# A fitted model's guesses for known or invented materials (not calculations)

Task: estimate the ML-r²SCAN result for the calcium–yttrium anti-site defect pair in PdRhYCa in F-43m (charge: 0).
Answer: antisite pair formation energy (nearby sites) -0.09 eV

Task: estimate the ML-r2SCAN on a learned potential's paths result for Mn diffusing interstitially in Mn3N in Pm-3m (ion charge: 1, path: the easiest).
Answer: activation barrier for hopping 0.69 eV

Task: estimate the ML-HSE result for C_O in lanthanum dititanate in P-1 (remark: further charges may be stable).
Answer: charge-state transition level (+/0) referenced to the VBM 3.51 eV

Task: estimate the ML-r²SCAN result for Ag2B2Se3S in C2.
Answer: electron band mass 0.273 mₑ

Q: What does ML-r²SCAN give for Sn4IrCoCa2 in Amm2?
A: The estimated band-gap energy is 0.00 eV.

Q: What does ML-r2SCAN+rVV10 give for amorphous Al2O3-La2O3 (molar ratio 89:11) (remark: a learned potential made the glass)?
A: The density (d) is 3.64 g/cm³.

Task: estimate the ML-r²SCAN result for LiZnTiWO6 in P-1.
Answer: static relative permittivity 28.9

Q: What does ML-r²SCAN give for RhTe2 on AlN(0001)?
A: The interfacial energy γ is 1.99 J/m2.

Q: What does an ML model of a dielectric-dependent hybrid + spin-orbit coupling give for the CaHfO3/PbZrO3 heterojunction, (001) orientation, at the in-plane lattice constant of Ba0.5Pb0.5ZrO3 (remark: this method failed a lab check)?
A: The band offset VBM(CaHfO3) − VBM(PbZrO3) is -1.09 eV.

Q: What does ML-r²SCAN give for Ge2InGa in P-1?
A: The modulus of elasticity in shear is 33.8 GPa.

Task: estimate the ML-r2SCAN+rVV10 result for Cu(110) grown on LaScO3(111) (remark: this method failed a lab check).
Answer: work per unit area to separate the interface into two free surfaces 1.45 J/m2

Q: What does ML-r2SCAN+rVV10 give for amorphous SiO2–P2O5–SrO (76.4 mol% SiO2, 12.4 mol% P2O5, 11.2 mol% SrO) (remark: a learned potential made the glass)?
A: The formation energy relative to the pure elements is -2.86 eV atom⁻¹.